Machine-learning estimates, not calculations

PdCoO2(01-12) (R-3m) on LaSb(100) (Fm-3m) by ML-predicted r²SCAN+rVV10 -> work of separation 1.79 J m-2
CsCl(100) (Pm-3m) on SrTiO3(100) (Pm-3m) by ML-predicted r²SCAN+rVV10 -> work of separation 0.47 J m-2
Fm-3m HfO2(111) on P63/mmc CaIn2P2(0001) by ML-predicted r²SCAN+rVV10 -> work of separation 0.87 J m-2
Pd(111) (Fm-3m) on HfO2(100) (Pca2_1) by ML-predicted r²SCAN+rVV10 (remark: this method failed a lab check: work of separation) -> work of separation 1.41 J m-2
TiW(111) (Fd-3m) [bcc (111)] on TmAu(110) (Pm-3m) by ML-predicted r²SCAN+rVV10 -> work of separation 3.15 J m-2
Co(10-10) (P6_3/mmc) on W(111) (Im-3m) by ML-predicted r²SCAN+rVV10 -> work of separation 5.94 J m-2
P42/mnm IrO2(100) on Fm-3m NbN(100) by ML-predicted r²SCAN+rVV10 -> work of separation 3.78 J m-2
Rh(110) (Fm-3m) on CaMoO4(101) (I4_1/a) by ML-predicted r²SCAN+rVV10 (remark: this method failed a lab check: work of separation) -> work of separation 1.1 J m-2
Fm-3m Co2MnSi(110) on P4/nmm LaOF(101) by ML-predicted r²SCAN+rVV10 (remark: this method failed a lab check: work of separation) -> work of separation 0.88 J m-2
PdGe(011) (Pnma) on Er(10-10) (P6_3/mmc) by ML-predicted r²SCAN+rVV10 -> work of separation 3.7 J m-2
TaIr3(100) (Pm-3m) on ZnSe(100) (F-43m) by ML-predicted r²SCAN+rVV10 (remark: this method failed a lab check: work of separation) -> work of separation 2.76 J m-2
Fm-3m CoSi2(110) on Pm-3m TmIn3(110) by ML-predicted r²SCAN+rVV10 -> work of separation 2.34 J m-2